Estimates, from a fitted model

Columns: ML-estimated volume per atom [Å³ per atom]; ML-estimated Debye temperature Θ_D [K]; ML-estimated modulus of compression [GPa]
Fe10BaO15 is 11.08 520 170
Er8H11O4 is 11.42 390 100
CuMn2Ca2As2O2 is 15.88 280 68
SbAs2N3SCl10 is 26.4 150 11
Dy3FeCo is 22.4 200 62
CeK2F6 (No. 15) is 15.97 280 34
ErNi9Si4 is 12.22 420 180
Mg6Yb is 25.5 320 36
Si0.1As0.9S (No. 14) is 25.2 180 13
Be12Cl is 9.18 1000 110
CoH12Cl2O14 is 9.68 340 22
Ti0.26Fe1.74O3 is 10.44 580 200
Hf0.9Mn0.1 is 21.3 200 110
LuB2Ru2 is 13.40 350 200
AlB5H10C2Br2S10 is 16.93 220 11
I4/mmm BaMg2N2 is 16.06 440 80